Output of a DFT surrogate.

## TlCuPS3 (space group P21/c), (10-4) surface
ML-r²SCAN+rVV10 results
ionization potential: 5.3 eV